| crystal | functional | unrelaxed separation energy per unit area [J m⁻²] |
|---|---|---|
| 1L-arsenene contacted by NiAl(110) | ML-r2SCAN+rVV10 | 1.1 |